These calculated values have been blurred a little, so none is exact

crystal	space group	system	method	remark	result
HZO	Pc	H-Ti pair (H_{i}–Ti_{Hf}), ordered alloy phase	approximate HSE06 hybrid DFT	-	binding energy (Ti_{Hf}′ + H_{i}• ⇌ (Ti_{Hf}–H_{i})×, positive = bound) 0.52 eV
α-gallium nitride	-	Zn-As pair (ZnGa–AsN)	approximate HSE06 hybrid DFT	As_N–Zn_Ga can rearrange into a lower defect	binding energy (As_{N}× + Zn_{Ga}′ ⇌ (As_{N}–Zn_{Ga})′, positive = bound) 0.19 eV